Output of a DFT surrogate for possibly hypothetical materials

Crystal	Space group	Theory	States at the Fermi level [per eV per atom]
orthorhombic Al2CuRh	Cmme	ML-r2SCAN	0.089
tetragonal GaAg14Ti	P4/mmm	ML-r2SCAN	0.354
rhombohedral InTaNiSr	R3m	ML-r2SCAN	0.529
orthorhombic W4Al4NbHf3	Immm	ML-r2SCAN	0.568
orthorhombic ZnCo5Sc12	Immm	ML-r2SCAN	0.76
monoclinic GaZnCu4MoSc	Pm	ML-r2SCAN	0.392
orthorhombic AuFe5Sc6	Amm2	ML-r2SCAN	0.87
monoclinic Sb4GaSe2Pb	P2/m	ML-r2SCAN+rVV10	0.320